For La0.2Ce0.8Co2P2, the room-temperature ML-estimated longitudinal sound velocity v_L is 6204 m/s.